formula  functional  remark  Schottky barrier Φn [eV]
Fd-3m TiW(110) [bcc (110)] on P42/nmc Zn3P2(001)  ML-r2SCAN+rVV10 with HSE06 band edges  this method failed a lab check  0.79
WN(0001) (P-6m2)/ThO₂(111) (Fm-3m) stack  ML-r2SCAN+rVV10 with HSE06 band edges  this method failed a lab check  2.01
PdCoO₂(0001) (R-3m)/GeO₂(110) (P4₂/mnm) stack, lattice match 3  ML-r2SCAN+rVV10 with HSE06 band edges  this method failed a lab check  0.68
CrB₄(001) (Pnnm)/Ba₂TiO₄(10-1) (P2₁/c) stack  ML-r2SCAN+rVV10 with HSE06 band edges  this method failed a lab check  2.12
Al(100) (Fm-3m)/CuBS₂(103) (I-42d) stack  ML-r2SCAN+rVV10 with HSE06 band edges  this method failed a lab check  1.32
Mo₃Ga(100) (Pm-3n)/CaPdF₆(01-12) (R-3) stack  ML-r2SCAN+rVV10 with HSE06 band edges  this method failed a lab check  0.86
In(101) (I4/mmm)/K₂Te(110) (Fm-3m) stack, lattice match 3  ML-r2SCAN+rVV10 with HSE06 band edges  this method failed a lab check  0.91
Ta₃Al₂C(100) (P4₁32)/AgInSe₂(110) (I-42d) stack  ML-r2SCAN+rVV10 with HSE06 band edges  this method failed a lab check  -0.16
Pm-3n Nb3Ge(100) on Fd-3m Ge(100), fit 3  ML-r2SCAN+rVV10 with HSE06 band edges  this method failed a lab check  0.62
TiC(100) (Fm-3m)/NbBO₄(110) (I4₁/amd) stack  ML-r2SCAN+rVV10 with HSE06 band edges  this method failed a lab check  0.65
Ti₂AlC(0001) (P6₃/mmc)/CaF₂(110) (Fm-3m) stack  ML-r2SCAN+rVV10 with HSE06 band edges  this method failed a lab check  1.81
Ti(10-10) (P6₃/mmc)/BaAl₂O₄(0001) (P6₃22) stack  ML-r2SCAN+rVV10 with HSE06 band edges  this method failed a lab check  0.91
Nb(100) (Im-3m)/Ba₂ZnAs₂(110) (Ibam) stack, lattice match 2  ML-r2SCAN+rVV10 with HSE06 band edges  this method failed a lab check  0.20
Mn₂Au(001) (I4/mmm)/KBr(100) (Fm-3m) stack  ML-r2SCAN+rVV10 with HSE06 band edges  this method failed a lab check  1.98
ScS(100) (Fm-3m)/Zn₂SnO₄(001) (Imma) [spinel (100)] stack  ML-r2SCAN+rVV10 with HSE06 band edges  this method failed a lab check  -0.32
FeNi₃(110) (Pm-3m)/PdS(110) (P4₂/m) stack  ML-r2SCAN+rVV10 with HSE06 band edges  this method failed a lab check  -0.15
Hf₅Ge₃(10-10) (P6₃/mcm)/SiC(110) (F-43m) stack  ML-r2SCAN+rVV10 with HSE06 band edges  this method failed a lab check  0.56
CoSi(100) (P2₁3)/NaNO₃(10-14) (R-3c) stack  ML-r2SCAN+rVV10 with HSE06 band edges  this method failed a lab check  1.28
Fm-3m TiN(100) on Cmce LaOS(201)  ML-r2SCAN+rVV10 with HSE06 band edges  this method failed a lab check  0.82
HfN(100) (Fm-3m)/IrF₃(01-12) (R-3c) stack, lattice match 2  ML-r2SCAN+rVV10 with HSE06 band edges  this method failed a lab check  2.30
P63/mmc Cd(10-10) on C2/c SrGa4O7(001)  ML-r2SCAN+rVV10 with HSE06 band edges  this method failed a lab check  1.09
TiW(100) (Fd-3m) [bcc (100)]/Bi₂O₂Se(101) (I4/mmm) stack, lattice match 2  ML-r2SCAN+rVV10 with HSE06 band edges  this method failed a lab check  -0.66
TaS₂(0001) (P6₃/mmc)/SrO(100) (Fm-3m) stack, lattice match 2  ML-r2SCAN+rVV10 with HSE06 band edges  this method failed a lab check  3.93
DyH₂(111) (Fm-3m)/MgGeN₂(100) (Pna2₁) stack  ML-r2SCAN+rVV10 with HSE06 band edges  this method failed a lab check; 4f levels left out  1.58
Re(0001) (P6₃/mmc)/RbOH(001) (P4/nmm) stack  ML-r2SCAN+rVV10 with HSE06 band edges  this method failed a lab check  2.37
Ti₃O(10-10) (P-31c)/4H SiC(10-10) stack  ML-r2SCAN+rVV10 with HSE06 band edges  this method failed a lab check  1.44
Mo(111) (Im-3m)/BeS(100) (F-43m) stack, lattice match 2  ML-r2SCAN+rVV10 with HSE06 band edges  this method failed a lab check  1.60
HfTe₃(001) (P2₁/m)/Bi₂Se₃(0001) (R-3m) stack  ML-r2SCAN+rVV10 with HSE06 band edges  this method failed a lab check  -0.45
Ti₂C(100) (Fd-3m)/CdS(110) (F-43m) stack  ML-r2SCAN+rVV10 with HSE06 band edges  this method failed a lab check  0.00
Pm-3m ThRh3(100) on Fm-3m Li2Te(110), fit 3  ML-r2SCAN+rVV10 with HSE06 band edges  this method failed a lab check  1.19
Pt(111) (Fm-3m)/InGaZnO₄(11-20) (R3m) stack  ML-r2SCAN+rVV10 with HSE06 band edges  this method failed a lab check  0.73
Sr(10-11) (P6₃/mmc)/KNdTe₂(10-14) (R-3m) stack  ML-r2SCAN+rVV10 with HSE06 band edges  this method failed a lab check; 4f levels left out  0.07